Mg3Rh2Zn4 (C2/m) by ML-r2SCAN -> ωp 5.03 eV